* YIr2O6 in C2/m, (10-1) surface: ML-r²SCAN surface energy 1.25 J m⁻²
* Na<sub>3</sub>SbSe<sub>2</sub>S<sub>2</sub> in P2<sub>1</sub>, monoclinic, (201) surface: ML-r²SCAN surface energy 0.26 J m⁻²
* C<sub>10</sub>H<sub>8</sub>N<sub>6</sub>Se<sub>2</sub>Zn in Cmce, orthorhombic, (133) surface: ML-r²SCAN surface energy 0.11 J m⁻²
* Co<sub>2</sub>FeSi<sub>2</sub> in P4/mbm, tetragonal, (211) surface: ML-r²SCAN surface energy 1.82 J m⁻²